Q: What does ML-r²SCAN give for Pt3RhSi4 (Pm)?
A: The negative ratio of transverse to axial strain is 0.306.

Task: estimate the ML-r²SCAN result for Y4BaSe5 (I-43d).
Answer: negative ratio of transverse to axial strain 0.287

Task: estimate the ML-r²SCAN+rVV10 result for CoCaSr2S4 (P2/m).
Answer: negative ratio of transverse to axial strain 0.248

Task: estimate the ML-r²SCAN result for BaSi12 (I4/mmm).
Answer: negative ratio of transverse to axial strain 0.227

Q: What does ML-r²SCAN+rVV10 give for Cd7Fr2SiCl20 (P-1)?
A: The negative ratio of transverse to axial strain is 0.296.

Task: estimate the ML-r²SCAN result for Co5Sc (Cmmm).
Answer: negative ratio of transverse to axial strain 0.324

Task: estimate the ML-r²SCAN result for Zn4CaBa (P4/nbm).
Answer: negative ratio of transverse to axial strain 0.310

Task: estimate the ML-r²SCAN result for Np6HfDy4SeS8 (P3).
Answer: negative ratio of transverse to axial strain 0.258

Task: estimate the ML-r²SCAN result for Ga3Pd4MgCa2 (P-4m2).
Answer: negative ratio of transverse to axial strain 0.384

Task: estimate the ML-r²SCAN result for Mg8Ga2W (R-3m).
Answer: negative ratio of transverse to axial strain 0.264

Task: estimate the ML-r²SCAN+rVV10 result for PdAuBi6 (R-3).
Answer: negative ratio of transverse to axial strain 0.416

Q: What does ML-r²SCAN give for InY2Ge2 (P4/mbm)?
A: The negative ratio of transverse to axial strain is 0.292.

Q: What does ML-r²SCAN+U give for Tc2InBa3O9 (Cm)?
A: The negative ratio of transverse to axial strain is 0.293.

Q: What does ML-r²SCAN give for Zn2Ca2Sr5 (Cmce)?
A: The negative ratio of transverse to axial strain is 0.307.

Q: What does ML-r²SCAN give for ErLiGe (P63mc)?
A: The negative ratio of transverse to axial strain is 0.170.

Task: estimate the ML-r²SCAN+rVV10 result for Rh3IrGa4S16 (P63/m).
Answer: negative ratio of transverse to axial strain 0.267

Q: What does ML-r²SCAN give for Mg4N3 (C2/m)?
A: The negative ratio of transverse to axial strain is 0.260.

Q: What does ML-r²SCAN give for AlZnCr9Fe2Cu2 (P-1)?
A: The negative ratio of transverse to axial strain is 0.201.

Q: What does ML-r²SCAN give for Pt3Sc12Y3La3Ba7 (Pnma)?
A: The negative ratio of transverse to axial strain is 0.271.

Task: estimate the ML-r²SCAN+U result for CuNa2P2O7 (P2).
Answer: negative ratio of transverse to axial strain 0.272

Q: What does ML-r²SCAN give for InZn2MgY (I-4m2)?
A: The negative ratio of transverse to axial strain is 0.246.

Task: estimate the ML-r²SCAN result for Pr2Sn2O7 (Cc).
Answer: negative ratio of transverse to axial strain 0.289

Q: What does ML-r²SCAN give for In2Zr4S (C2/m)?
A: The negative ratio of transverse to axial strain is 0.318.

Task: estimate the ML-r²SCAN result for Zr13Nb8BRh2 (Fmmm).
Answer: negative ratio of transverse to axial strain 0.371